Compound & Space group & Case & Method & Result \\
\hline
Ho3Bi6I2ClO12 & R3 & at 300 K & ML-r²SCAN & lattice thermal conductivity without isotope scattering 1.77 W/m-K \\
CaHfBeO$_4$ & Pc & 300 K & ML-r²SCAN & lattice thermal conductivity without isotope scattering 4.3 W/m-K \\
Rb2LiTlPb2Se2S2 & P-1 & at 300 K & ML-r2SCAN+rVV10 & lattice thermal conductivity without isotope scattering 0.48 W/m-K \\
C$_{15}$H$_{17}$NO & P2$_1$ & - & ML-r2SCAN+rVV10 & isotopically pure average lattice thermal conductivity at 300 K (r2SCAN, BTE) 1.53 W/m-K \\
Tb$_2$CaTe$_4$ & C2/m & 300 K & ML-r2SCAN+rVV10 & lattice thermal conductivity without isotope scattering 2.94 W/m-K \\
YMoN$_3$ & R3c & - & ML-r²SCAN & isotopically pure average lattice thermal conductivity at 300 K (r2SCAN, BTE) 6.9 W/m-K \\
NaY$_2$OsO$_6$ & P2$_1$/c & 300 K & ML-r²SCAN & lattice thermal conductivity without isotope scattering 3.3 W/m-K \\
Ra$_3$Se$_2$S & P$\bar{3}$m1 & 300 K & ML-r2SCAN+rVV10 & lattice thermal conductivity without isotope scattering 3.8 W/m-K \\